ML-r2SCAN gives Na5Lu4Si4O16F (I-4) an electronic permittivity of 2.9.
ML-HSE06 predicts that zirconium ruthenium oxide (ZrRu2O5) (Pnma) has an electronic permittivity of 9.
ML-r2SCAN gives Ca6Zr3O10S2 (P21/c) an electronic permittivity by r2SCAN of 4.2.
ML-r2SCAN predicts that SrScIO6 (P-31c) has an electronic permittivity of 3.3.
ML-HSE06 gives SrCaAsI (R3m) an electronic permittivity of 5.5.
ML-r2SCANh gives Zr2Ta2AlGaS6O6 (C2/c) an electronic permittivity of 5.7.
ML-HSE06 gives EuBr2 (Pnma) an electronic permittivity of 3.6.
ML-r2SCAN+U and HSE06 gives FeTi3Pb2(PO4)6 (P1) an electronic permittivity of 3.5.
ML-HSE06 predicts that Ca3La3HfZn2F23 (C2/c) has an electronic permittivity of 2.3.
ML-r2SCAN gives barium strontium oxide (BaSr2O3) (Immm) an electronic permittivity of 3.7.
ML-r2SCANh predicts that LiTaSeO6 (Pbcn) has an electronic permittivity of 4.0.
ML-r2SCAN gives CuGa3P2S2 (P-4m2) an electronic permittivity by r2SCAN of 9.